Estimates, from a fitted model

Columns: ML-estimated thermal conductivity λ [W/(m K)]; ML-estimated θ_D [K]; ML-estimated shear modulus [gigapascals]; ML-estimated melting temperature T_m [K]
Hg2Se5As2 is 0.65 152 13.6 700
FeGe2O5 is 5.1 535 70 1600
As2Li3NbO9 is 2.62 448 37.1 1200
ClO10S2Y3 is 2.81 418 37.5 1500
HfRhSb is 9.6 297 69 2000
MoS6Si2 is 5.8 285 17.8 1200
Ni3Rh3Sb4 is 15.7 291 56 1400
Cl6CuV2 is 1.57 212 11.8 810